# ML estimates for known or invented materials

With ML-DFT (r2SCAN), we obtain for Sr4Sm2As2PbS5 (space group I-42d) a maximum effective transverse piezoelectric coefficient e_31,f of 0.314 C/m2.

With ML-r²SCAN+rVV10 and r²SCAN, we obtain for HfSnTe4 (space group Cmc21) a maximum effective transverse piezoelectric coefficient e_31,f of 0.264 C/m2.

Calculations on Mg17MnBi4Te14 (space group I-4m2) with ML-r²SCAN+rVV10 and HSE06 yield a maximum effective transverse piezoelectric coefficient e_31,f of 0.097 C/m2.

Calculations on AgAsP2 (space group I-42d) with ML-r²SCAN+rVV10 and r²SCAN yield a maximum effective transverse piezoelectric coefficient e_31,f of 0.173 C/m2.

With ML-r²SCAN+U and HSE06, we obtain for CoS3O9 (space group Cc) a maximum effective transverse piezoelectric coefficient e_31,f of 0.146 C/m2.

Calculations on MnSnSeS (space group P41212) with ML-r²SCAN+rVV10 and PBEsol+U yield a maximum effective transverse piezoelectric coefficient e_31,f of 0.080 C/m2.

With ML-r²SCAN+rVV10 and r²SCAN, we obtain for C2H6KN4O4V (space group Fdd2) a maximum effective transverse piezoelectric coefficient e_31,f of 0.119 C/m2.

Calculations on CsYSiS4 (space group P212121) with ML-r²SCAN+rVV10 and r²SCAN yield a maximum effective transverse piezoelectric coefficient e_31,f of 0.042 C/m2.

Calculations on La7CrNb24O72 (space group P1) with ML-DFT (r2SCAN) yield a maximum effective transverse piezoelectric coefficient e_31,f of 0.53 C/m2.

Calculations on HgCaTe2 (space group Cm) with ML-r²SCAN+rVV10 and r²SCAN yield a maximum effective transverse piezoelectric coefficient e_31,f of 0.40 C/m2.

With ML-r²SCAN+rVV10 and r²SCAN, we obtain for Ac3AlTe6 (space group Cmc21) a maximum effective transverse piezoelectric coefficient e_31,f of 0.131 C/m2.

With ML-r²SCAN+rVV10 and r²SCAN, we obtain for Mg2GeSiAs4 (space group I-4) a maximum effective transverse piezoelectric coefficient e_31,f of 0.148 C/m2.